At the ML-HSE level, Br3FrNi (#194) shows a predicted minimum direct band gap of 3.76 eV. At the ML-r²SCAN level, InO6RuSr2 (#225) shows a predicted minimum direct band gap of 1.23 eV. At the ML-HSE level, AgBiF3GeH3 (#9) shows a predicted minimum direct band gap of 3.38 eV. At the ML-HSE level, Cs2SrCaP2O8 (P-1) shows a predicted minimum direct band gap of 6.71 eV. At the ML-r2SCAN+rVV10 level, BaSrZnSbAs (P-1) shows a predicted minimum direct band gap of 0.78 eV. At the ML-HSE level, CrO5Sn2 (#2) shows a predicted minimum direct band gap of 1.32 eV. According to ML-HSE, C2H8Cl2CuN4 (#15) has a predicted minimum direct band gap of 3.05 eV. According to ML-HSE, KNa3Li12Ti4O16 (I4/m) has a predicted minimum direct band gap of 5.72 eV. According to ML-HSE, Cl4F2Rb2Ti (#12) has a predicted minimum direct band gap of 3.60 eV. At the ML-r2SCAN+U level, As2S7Sr (#2) shows a predicted minimum direct band gap of 2.03 eV. At the ML-HSE level, GdN9Th6 (#63) shows a predicted minimum direct band gap of 1.69 eV. At the ML-HSE level, Ra2MoFO6 (Fm-3m) shows a predicted minimum direct band gap of 2.16 eV. At the ML-r2SCAN+rVV10 level, Au2O5Sn (#2) shows a predicted minimum direct band gap of 1.33 eV. At the ML-r2SCAN+U level, Na2Li2Mn3F13 (P1) shows a predicted minimum direct band gap of 1.92 eV. At the ML-HSE level, Ag2F8HgSn (#10) shows a predicted minimum direct band gap of 2.64 eV. According to ML-GGA-PBEsol, NdO4Ta (#13) (remark: 4f levels left out) has a predicted minimum direct band gap of 4.25 eV. According to ML-r²SCAN, Na6Ca3Ce3Cl2F26 (P-3c1) has a predicted minimum direct band gap of 0.37 eV. According to ML-HSE, GeO (#29) has a predicted minimum direct band gap of 2.96 eV. At the ML-HSE level, CdZnLu4O8 (F-43m) shows a predicted minimum direct band gap of 3.91 eV. At the ML-r²SCAN level, B12CaH12 (#15) shows a predicted minimum direct band gap of 5.77 eV. According to ML-r2SCAN+U+rVV10, MgTaF6 (C2/m) has a predicted minimum direct band gap of 1.38 eV. According to ML-GW (G₀W₀@r2SCAN), In3GaO6 (Ia-3) has a predicted minimum direct band gap of 3.15 eV. At the ML-HSE level, C5H8ZnNGa4 (#1) shows a predicted minimum direct band gap of 3.40 eV. According to ML-HSE, GaLaO6Te (#149) has a predicted minimum direct band gap of 5.45 eV.